Calculated results with some random noise added

formula & space group & system & method & remark & result \\
\hline
wurtzite GaN & P63mc & O on the N site beside O on the N site & approximate HSE06 & - & binding energy evaluated at the conduction band's bottom -0.66 eV \\
hexagonal La2O3 & - & one F atom in place of a host O atom as a nearest neighbour of Sr at a site normally held by La & approximate HSE06 & a level of F_O(0) may be missing & neutral complex dissociation energy 4.64 eV \\
monoclinic ZrO2 & - & Ti on Zr's site next to Y on Zr's site & approximate HSE06 & - & association energy for Ti_Zr(0) + Y_Zr(-1) → Ti_Zr–Y_Zr(-1) 0.18 eV \\
monoclinic HfO2 & - & substitutional Nb on the Hf site paired with the S-on-O substitution at nearest-neighbour distance & approximate HSE06 & a level of Nb_Hf–S_O may be missing & binding energy in the neutral charge state 0.37 eV \\
α-quartz GeO2 & P3121 & Al at a site normally held by Ge and Al occupying one Ge site on neighbouring sites & approximate HSE06 & - & stabilization energy of the pair in Al_Ge(-1) + Al_Ge(-1) → Al_Ge–Al_Ge(-2) -1.17 eV \\
InGaZnO4 & P2/m & substitutional N on the O site as a nearest neighbour of the Zn monovacancy, an ordered alloy & approximate HSE06 & the host may rearrange around N_O–v_Zn(0); N_O–v_Zn can rearrange into a lower defect; the host may rearrange around v_Zn(0) & binding energy with pair and constituents neutral 2.68 eV \\
4H-SiC & P63mc & nearest-neighbor pair of a Mg_Si substitution and a F atom occupying a C site & approximate HSE06 & - & energy gain upon F_C(+3) + Mg_Si(-2) → F_C–Mg_Si(+1) 3.86 eV \\
sapphire (Al2O3) & - & nearest-neighbour configuration of Ga substituting for Al and Mg on the Al sublattice & approximate HSE06 & some electrons of Ga_Al–Mg_Al(-3) may be the host's own; some electrons of Ga_Al(-2) may be the host's own & binding energy (positive if they attract) (Fermi level at the conduction band's bottom) -0.47 eV \\
HfZrO4 & Pc & nearest-neighbor pair of a V_O vacancy and lanthanum in place of one zirconium atom, an ordered alloy & approximate HSE06 & - & equilibrium binding energy at the conduction band's bottom 0.17 eV \\
C & Fd-3m & Mg replacing a C atom next to P substituting for C & approximate HSE06 & - & binding energy for all-neutral constituents 3.97 eV \\
diamond cubic Si & Fd-3m & interstitial Ni beside Zn replacing a Si atom & approximate HSE06 & - & complex binding energy with E_F at the conduction band's bottom 0.09 eV \\
zinc-blende AlAs & F-43m & Te in place of one As atom paired with substitutional Te on the As sublattice & approximate HSE06 & - & fixed-charge binding energy for Te_As(+1) + Te_As(+1) → Te_As–Te_As(+2) -0.1 eV \\
quartz (SiO2) & P3221 & B-on-Si substitution as a nearest neighbour of Al at a site normally held by Si & approximate HSE06 & - & binding energy at E_F = mid-gap -1.26 eV \\
CuAu-I ordered InGaAs2 & - & Te_As substitution beside Be substituting for Ga, an ordered alloy & approximate HSE06 & - & complex binding energy with E_F at the conduction band's bottom 0.61 eV \\
2H-WS2 & P63/mmc & V_S-V_S pair & approximate HSE06 & - & E_B (neutral) 0.41 eV \\
bixbyite In2O3 & - & Ga replacing an In atom beside Al on the In site & approximate HSE06 & - & pair binding energy at total charge 0 -0.17 eV \\
wurtzite AlN & - & Li in place of one Al atom paired with O substituting for N & approximate HSE06 & - & binding energy (positive if they attract) (Li_Al(-1) + O_N(+1) → Li_Al–O_N(0)) 0.92 eV \\
litharge-type SnO & - & Y occupying one Sn site and the O vacancy side by side & approximate HSE06 & Y_Sn–v_O(+3) has rearranged away from the named sites & reaction energy gain for Y_Sn(+1) + v_O(+2) → Y_Sn–v_O(+3) -0.44 eV \\
β-Si3N4 & - & complex of a single B atom replacing Si and a single N vacancy at nearest-neighbour separation & approximate HSE06 & B_Si–v_N(-4) can rearrange into a lower defect; the host may rearrange around B_Si–v_N(-4); B_Si–v_N(-4) may not be converged & binding energy (positive if they attract) (B_Si(-1) + v_N(-3) → B_Si–v_N(-4)) -1.56 eV \\
bixbyite Y2O3 & - & first-neighbour pair formed by N substituting for O and substitutional Si on the Y site & approximate HSE06 & - & energy released by the reaction N_O(+2) + Si_Y(+1) → N_O–Si_Y(+3) 1.42 eV \\
zinc-blende InP & - & one Sn atom in place of a host In atom immediately neighbouring the S-on-P substitution & approximate HSE06 & - & pair binding energy at total charge +2 -0.79 eV \\
β-Ga2O3 & - & F on O's site next to interstitial H & approximate HSE06 & - & pair binding energy (F_O(+1) + H_i(+1) → F_O–H_i(+2)) -0.37 eV \\
cubic Sc2O3 & Ia-3 & substitutional F on the O site immediately neighbouring one Si atom in place of a host Sc atom & approximate HSE06 & - & pair binding energy at total charge +2 0.1 eV \\
zinc-blende GaAs & - & complex of an O_As substitution and tin in place of one gallium atom & approximate HSE06 & - & binding energy for all-neutral constituents 1.3 eV \\